1. Cs2SiF6 in C2/m: ML-r²SCAN high-frequency dielectric constant 2.05
2. Cs2Sn(IO3)6 in R-3: ML-r²SCAN high-frequency dielectric constant 3.61
3. GaSb7(PO4)8 in Pmmm: ML-HSE high-frequency dielectric constant 3.20
4. K2ReIO8 in Imm2: ML-HSE high-frequency dielectric constant 2.75
5. Cr3Ge2Bi2O16 in Pc: ML-HSE06, on the structure from r²SCAN+rVV10 electronic contribution to the relative permittivity at the HSE06 level 4.28
6. MgGeF4 in P-1: ML-r²SCAN and r²SCAN+rVV10 high-frequency dielectric constant 2.59
7. In2TiO5 in Cmcm: ML-r²SCAN high-frequency dielectric constant 4.47
8. LaErO3 in Pnma: ML-HSE high-frequency dielectric constant 4.02
9. Li5Be5BCO11 in P-1: ML-HSE high-frequency dielectric constant 2.57
10. C4H4CuN4O6 in Pmna: ML-r²SCAN+rVV10 and HSE06 high-frequency dielectric constant 2.77
11. Sn(OH)Br in C2/m: ML-r²SCAN r2SCAN electronic dielectric constant 4.91
12. Ba3OTe2 in P1: ML-r²SCAN and r²SCAN+rVV10 high-frequency dielectric constant 5.11